Machine-learning estimates, not calculations

At the ML-estimated HSE06 level, a complex of Mg replacing a Si atom and Se on the Si site in 4H-SiC (remark: shallow levels aren't counted) shows a -1/-2 level, VBM-referenced of 2.95 eV. According to ML-HSE06, the V_O-Fe_i complex in polar orthorhombic HfO2 has a binding energy with the Fermi level at the conduction band's bottom of 0.99 eV.